Surrogate-model predictions

tetragonal FeNi(101)/loellingite FeAs2(010) interface by estimated r2SCAN+rVV10 (remark: this method failed a lab check: work of separation) → work of separation per unit area 2.61 J m-2
hexagonal Mg(0001)/cubic CdS(111)A interface by estimated r2SCAN+rVV10 (remark: this method failed a lab check: work of separation) → work of separation per unit area 0.96 J m-2
rutile RuO2(110)/hexagonal Sr(0001) interface by estimated r2SCAN+rVV10 → work of separation per unit area 3.44 J m-2
L21 Co2FeAl(111)/cubic KMgF3(100) interface by estimated r2SCAN+rVV10 (remark: this method failed a lab check: work of separation) → work of separation per unit area 0.54 J m-2